Estimates, from a fitted model

Columns: ML-estimated direct gap [eV]; ML-estimated formation enthalpy [eV/atom]; ML-estimated coefficient of thermal expansion [10⁻⁶/K]
lithium indium iron arsenide Li2InFe2As3: 0.69 -0.41 16.9
thallium bismuth selenide Tl9BiSe6: 0.62 -0.34 20.2
GeNb2O7: 4.08 -2.6 4.5
In0.0145Si0.059Sn0.0004Ge0.926: 0.87 0.00 6.8
barium strontium titanium oxide Ba0.67Sr0.33TiO3: 3.68 -3.4 9.8
AlGaP1.8As0.2: 2.27 -0.63 4.7
Zn0.3358Hg0.0292Ga0.453S (F-43m): 3.03 -1.0 8.3
InSnTe3: 0.93 -0.28 14.8
praseodymium ruthenium oxide PrRuO3: 0.63 -2.5 9.3
europium thallium tin selenide Eu3Tl2Sn2Se8: 1.60 -1.2 14.5
tin indium sulfide Sn0.9In0.1S: 1.29 -0.49 16.5
cesium lithium oxide CsLiO: 3.68 -1.6 26.9
barium lanthanum copper selenide BaLaCuSe3: 2.20 -1.8 14.4
GaAs0.15P0.85: 2.26 -0.50 5.3
Cr2V2O6.75S0.25: 1.50 -2.4 8.3
SrSnO2: 2.47 -2.3 13.9